Estimates, from a fitted model

Columns: ML-estimated bulk modulus [GPa]; ML-estimated characteristic Debye temperature [K]; ML-estimated total thermal conductivity [W/(m K)]; ML-estimated average atomic volume [Å³]; ML-estimated enthalpy of formation ΔH_f [eV/atom]
Rh6TbTe16 is 88, 240, 3.74, 24.3, -0.51
AgNi (Pm-3m, No. 221) is 135, 290, 88, 13.91, 0.16
Ar0.5Sc0.5 is 37.0, 280, 22.7, 24.8, -0.68
Fe1.47Ge1.53O4 is 115, 440, 4.36, 11.63, -1.7
Ba0.19Eu0.81O is 97, 330, 1.81, 17.69, -3.1
Hf4Y2CN6 (P21/c) is 212, 510, 12.0, 12.51, -1.8
HfB2Te5 is 25.8, 180, 2.41, 26.1, -0.36
MoFe11Eu is 133, 380, 10.8, 13.55, 0.03